Properties predicted by machine learning for known or invented materials (not first-principles results).

[ML-r2SCAN+rVV10 with HSE06 band edges] MgSe(100)/MoSe2(0001) heterostructure: hole barrier from MgSe into MoSe2 = -0.17 eV
[ML-r²SCAN] diamond(110) covered by Mo3Ga: specific interfacial energy = 4.08 J m-2